Rough figures, taken from calculations and perturbed at random

At the approximate HSE06 level, C on N's site next to N on O's site in orthorhombic Si2N2O shows an association energy for C_N(-1) + N_O(-1) → C_N–N_O(-2) of -0.43 eV. At the approximate HSE06 level, one Ga atom in place of a host Si atom immediately neighbouring one Ge atom in place of a host Si atom in 4H-SiC shows a complex binding energy, Ga_Si(-1) + Ge_Si(0) → Ga_Si–Ge_Si(-1) of 0.34 eV. At the approximate HSE06 level, one F atom in place of a host O atom as a nearest neighbour of one O atom in an interstitial position in ferroelectric orthorhombic HfO2 (remark: F_O–O_i(-1) has rearranged away from the named sites) shows a binding energy (positive if they attract) (Fermi level at mid-gap) of 1.24 eV. At the approximate HSE06 level, Mg on Hf's site next to W on Hf's site in HfZrO4 [Pc] (an ordered alloy) (remark: the host may rearrange around Mg_Hf–W_Hf(+3); the host may rearrange around Mg_Hf(+1); a lower state of Mg_Hf(+1) may be missing) shows a binding energy associated with Mg_Hf(+1) + W_Hf(+2) → Mg_Hf–W_Hf(+3) of 0.06 eV. According to approximate HSE06, a complex of a vacancy on the Ge site and interstitial F in germanium has a complex binding energy for total charge -2 of 1.65 eV. According to approximate HSE06, a nearest-neighbor pair of Na substituting for Sr and F at an O site in tetragonal SrTiO3 [I4/mcm] (remark: sensitive to the host's soft mode; the perfect host can distort, which the reference lacks) has a binding energy of the neutral pair of 2.49 eV. At the approximate HSE06 level, an In atom occupying a Ga site paired with a Zn_Ga substitution in wurtzite GaN shows a binding energy (positive if they attract) (In_Ga(0) + Zn_Ga(0) → In_Ga–Zn_Ga(0)) of 0.3 eV. According to approximate HSE06, a complex of a vacancy on the O sublattice and the F_O substitutional defect at nearest-neighbour separation in zircon-type HfSiO4 has a complex binding energy with E_F at the valence band's top of 0.05 eV. At the approximate HSE06 level, the B-on-Si substitution with Ge substituting for Si as its nearest neighbour in low quartz (SiO2) shows a binding energy (positive if they attract) (B_Si(0) + Ge_Si(0) → B_Si–Ge_Si(0)) of 0.28 eV. At the approximate HSE06 level, substitutional Al on the Si sublattice paired with interstitial Si in diamond cubic Si (remark: Al_Si–Si_i(+1) has rearranged away from the named sites) shows a pair binding energy at total charge +1 of 1.63 eV. At the approximate HSE06 level, a C_O substitution paired with substitutional Si on the In sublattice in bixbyite In2O3 (remark: the host may rearrange around C_O–Si_In(+7); C_O–Si_In(+7) may not be converged; C_O(+6) may not be converged) shows a binding energy (positive if they attract) (C_O(+6) + Si_In(+1) → C_O–Si_In(+7)) of -0.27 eV. According to approximate HSE06, Y on La's site next to a vacancy of O in hexagonal La2O3 [P-3m1] (remark: a level of Y_La(-1) may be missing) has a binding energy (positive if they attract) (Fermi level at the conduction band's bottom) of -0.35 eV.